| Formula | Space group | System | Method | Remark | Result |
|---|---|---|---|---|---|
| LaRuIn | Pnma | - | ML-r²SCAN | - | E_form -0.4 eV per atom |
| NaBa2NpO6 | C2/m | - | ML-r²SCAN | - | high-frequency dielectric constant 4.1 |
| La12MgCo6 | Pmma | - | ML-r²SCAN | - | bulk modulus K 34 GPa |
| MgSe2 | Pa-3 | - | ML-r²SCAN+rVV10 | - | ε_s 10 |
| Na2LiHS2O8 | P21/m | - | ML-r²SCAN | - | high-frequency dielectric constant 2.2 |
| InxGa1−xAs (x = 0.6875)/In0.75Al0.25As0.6875P0.3125 on CdS0.5Se0.5(110) | - | - | ML-HSE06 + SOC | this method failed a lab check | valence-band edge of In0.6875Ga0.3125As above that of In0.75Al0.25As0.6875P0.3125 0.2 eV |
| Na3BN2(112) surface | P21/c | - | ML-r²SCAN+rVV10 | - | ionisation energy 2.5 eV |
| BaMg2Bi2(0001) covered by Nb3Au(100) | - | - | ML-r²SCAN+rVV10 | this method failed a lab check | W_sep 2.0 J m-2 |
| NbO(AsO4) | P4/n | vanadium substituting for As | ML-HSE | further charges may be stable | E(1+/0) - E_VBM 1.1 eV |
| β-AlGaO3/β-AlInxGa1−xO3 (x = 0.5) on β-Al1.5Ga0.5O3(001) | - | - | an ML model of a dielectric-dependent hybrid + SOC | this method failed a lab check | conduction-band edge of β-AlIn0.5Ga0.5O3 above that of β-AlGaO3 -1.0 eV |
| amorphous Ni61Si39 oxide | - | - | ML-r²SCAN+rVV10 | a learned potential made the glass | gravimetric density 3.8 g/cc |
| Sc2Mg2C(0001) surface | P-3m1 | - | ML-r²SCAN | - | electron work function 3.9 eV |
| Mg2FeSbO6 | R3 | - | ML-r²SCAN+U and HSE06 | - | high-frequency dielectric constant 3.9 |
| La2Fe16Al | R3m | (01-12) surface | ML-r²SCAN | - | specific surface energy 1.8 J m-2 |
| Ba3Ir3Al2 | P-62m | - | ML-r²SCAN | - | bulk modulus K 54 GPa |
| Ni | P63/mmc | dilute-limit Ag incorporation | ML-r²SCAN | - | enthalpy of solution from the pure element 1.2 eV |
| BiScS3 | P21/m | Co on Sc's site | ML-r²SCAN+rVV10 with HSE06 band edges | further charges may be stable | E(0/1-) - E_VBM 0.6 eV |
| Se5As4(100) surface | Cmce | from the bulk band edges | ML-HSE | - | ionisation energy 5.4 eV |
| cubic C(110) covered by TaB2(10-11) | - | - | ML-r²SCAN+rVV10 | this method failed a lab check | W_sep 3.8 J m-2 |
| MnPoO3 | R-3 | 300 K | ML-r²SCAN+U | - | κ_L (isotopically pure) 2.9 W/(m·K) |
| TeAlIrO6 | P-31c | - | ML-r²SCAN | without LO-TO splitting | highest Γ-point phonon frequency 722 cm^-1 |
| amorphous Hf0.42Al0.32Sr0.26O1.58 | - | - | ML-r²SCAN | a learned potential made the glass | static dielectric constant 14 |
| Mn2Si2BTeAs2(411) surface | I-43m | - | ML-r²SCAN | - | ionisation energy 5.0 eV |
| GaGeCO6 | P21/c | - | ML-r²SCAN+rVV10 | - | E_form -1.6 eV per atom |
| LuNb3O9 | P1 | - | ML-r²SCAN | - | effective hole mass 5 m0 |
| DyTiO3Br | P-1 | - | ML-HSE | - | ε_s 17 |
| W6IrC7 | P-6m2 | - | ML-GGA-PBEsol | - | E_form -0.2 eV per atom |
| Ta2W2O11 | R-3m | point defect La_i | an ML model of the study of a defect (r²SCAN+rVV10, against HSE06's band edges, with one trapped carrier's self-interaction removed) | further charges may be stable | ΔH_f of the defect at E_F = E_VBM + E_g/2 in its most favorable growth limit -1.7 eV |
| Ba6LiSc6Sb7SO3 | R-3m | - | ML-r²SCAN+rVV10 | - | predicted VBM–CBM gap 0.0 eV |
| monolayer ZrS2 on Cu(100) | - | - | ML-r²SCAN+rVV10 with HSE06 band edges | this method failed a lab check | n-SBH 0.4 eV |
| RbLuTi2O6 | P42nm | - | ML-r²SCAN | - | average LTC at 300 K excluding isotope scattering, from r2SCAN Boltzmann transport calculations 4 W/(m·K) |
| K8MgSc2F16 | I212121 | - | ML-r²SCAN and HSE06 | - | high-frequency dielectric constant 1.9 |